Wherever a method is named below, the value is a machine-learned estimate of what it would give, not a calculation or measurement. Some random noise has been added.

If you need the relaxed work of separation (cost per unit area of detaching the film, with the impurity on the more favourable face) for In(101) on β-gallia-type Al2O3(100) with 3/4 ML of Cl between them (remark: this method failed a lab check: a work of adhesion's change between two substrates), ML-predicted r2SCAN+rVV10 gives about 0.21 J/m2.
Based on ML-predicted r2SCAN+rVV10, the relaxed separation work for Au(001) in contact with bixbyite-type Sc2O3(110) across an interface containing Mg at a dose of 1.0e15 cm^-2 (remark: this method failed a lab check: a work of adhesion's change between two substrates) is estimated at 1.88 J/m2.
The entry for a film of Re(0001) on AlN(11-20) (wurtzite structure) with Mg at 7.5 atoms per nm² at the interface (remark: this method failed its lab check) records the ML-predicted r2SCAN+rVV10 relaxed work of separation as 2.05 J/m².
Our ML-predicted r2SCAN estimate of the work of adhesion (energy per area to part the interface into relaxed surfaces, leaving the impurity where the energy is lower) for Re(0001) on MoSi2(001) (molybdenum disilicide structure) with 0.68 ML of C trapped beneath the film (remark: not checked against measurements) is about 2.56 J/m2.
